Estimated by a model fitted to DFT

estimated HSE06 run on monoclinic HfO2 [P21/c], Al on Hf's site next to Li on Hf's site (remark: shallow levels aren't counted) finished: transition level above valence band (-2/-4) = 2.26 eV